Neural-network predictions (not calculations)

crystal & space group & case & theory & result \\
\hline
LaGa2 & P21/m & (101) surface & ML-RPBE & E$_{ads}$ of CO (RPBE) -0.7 eV \\
Co7Ge & P-6m2 & (21-30) surface & an ML model of the study of adsorption in HSE06 (starting from r2SCAN's structures) & DFT-HSE06 adsorption energy of atomic hydrogen -0.7 eV \\
(110) NiIrGa$_2$ surface & Pmc2$_1$, orthorhombic & - & an ML model of the study of adsorption in HSE06 (starting from r2SCAN's structures) & DFT-HSE06 adsorption energy of atomic hydrogen -0.6 eV \\
(010) Sr$_7$Mg$_4$Ga$_3$ surface & Pbcn, orthorhombic & - & ML-RPBE & RPBE ΔE$_{ads}$(*N) -1.0 eV \\
In3RhN & Cmcm & (130) surface & an ML model of the study of adsorption in HSE06+D4 (starting from r2SCAN+rVV10's structures) & O adsorption energy (HSE06+D4) 0.5 eV \\
(001) Na$_2$MgHfTe$_4$ surface & P2/m, monoclinic & - & an ML model of the study of adsorption in HSE06+D4 (starting from r2SCAN's structures) & S adsorption energy (HSE06+D4) 0.2 eV \\
(001) LaNi$_2$P$_2$ surface & P4/nmm, tetragonal & - & ML-RPBE & RPBE ΔE$_{ads}$(*S) -2.0 eV \\
NiPt & Pnma & (011) surface & ML-RPBE & RPBE ΔE$_{ads}$(*O) 0.9 eV \\
FrAm(SO4)2 & P-1 & (001) surface & an ML model of the study of adsorption in HSE06 (starting from r2SCAN's structures) & DFT-HSE06 adsorption energy of atomic hydrogen 0.0 eV \\
(110) V$_5$Se$_4$ surface & I4/m, tetragonal & - & an ML model of the study of adsorption in HSE06 (starting from r2SCAN's structures) & DFT-HSE06 adsorption energy of atomic hydrogen 0.4 eV \\
Ca16SiPd & Pnma & (001) surface & ML-r²SCAN & E$_{ad}$ of F using r²SCAN -3.3 eV \\
(110) Mn$_2$CoGa surface & F$\bar{4}$3m, cubic & - & ML-r²SCAN & E$_{ad}$ of C using r²SCAN 1.6 eV \\
(0001) Ti$_2$SiC MAX phase surface & - & - & ML-RPBE & RPBE ΔE$_{ads}$(*N) -2.5 eV \\
(100) ScZnS surface & P2$_1$3, cubic & - & ML-BEEF-vdW, on RPBE's structures & BEEF-vdW adsorption energy of OOH 2.2 eV \\
(11$\bar{2}$) As$_2$TeSe$_2$ surface & C2/m, monoclinic & - & ML-r²SCAN & *CO adsorption energy ΔE from r2SCAN -0.2 eV \\
(111) Fe$_3$Cu surface & Pm$\bar{3}$m, cubic & - & ML-r²SCAN & E$_{ad}$ of O using r²SCAN -1.0 eV \\
(010) La$_3$ZnSi$_2$ surface & Cmcm, orthorhombic & - & ML-r²SCAN & E$_{ad}$ of Cl using r²SCAN -2.9 eV \\
NiIO4 & C2/m & (20-1) surface & ML-RPBE & RPBE ΔE$_{ads}$(*H) -1.0 eV \\
(110) Ba$_5$Ge$_3$ surface & C2/m, monoclinic & - & an ML model of the study of adsorption in HSE06 (starting from r2SCAN's structures) & OH adsorption energy (HSE06) -1.9 eV \\
(10$\bar{1}$) VCo$_2$Ni$_8$ surface & C2/m, monoclinic & - & an ML model of the study of adsorption in HSE06 (starting from r2SCAN's structures) & DFT-HSE06 adsorption energy of atomic chlorine -1.8 eV \\
(0001) Ca$_2$RhPd$_3$ surface & R$\bar{3}$m, rhombohedral & - & ML-RPBE & RPBE ΔE$_{ads}$(*Cl) -2.0 eV \\
VCrFeGe & F-43m & (211) surface & ML-RPBE & RPBE ΔE$_{ads}$(*C) 1.2 eV \\
Hf3Sc6Co6CuIr12 & P2/m & (001) surface & an ML model of the study of adsorption in HSE06+D4 (starting from r2SCAN+rVV10's structures) & HSE06-D4 adsorption energy of CO -2.5 eV \\
(010) ZnSr$_2$Se$_3$ surface & Cc, monoclinic & - & an ML model of the study of adsorption in HSE06+D4 (starting from r2SCAN+rVV10's structures) & O adsorption energy (HSE06+D4) 1.4 eV \\